Estimated by a model fitted to DFT

crystal & functional & remark & ideal work of separation (W_sep) [J m⁻²] \\
\hline
TiSi2(111) (Fddd)/CaO(100) (Fm-3m) interface & ML-r²SCAN+rVV10 & this method failed a lab check: work of separation & 0.77 \\
I41md NbAs(103) on Fm-3m Ir(111) & ML-r²SCAN+rVV10 & - & 3.54 \\
Fm-3m Ag(111) on Fd-3m NdMg2(111) & ML-r²SCAN+rVV10 & - & 1.88 \\
CdZnTe2(100) (P-4m2) [zincblende (110)]/KBiS2(10-14) (R-3m) interface & ML-r²SCAN+rVV10 & - & 0.44 \\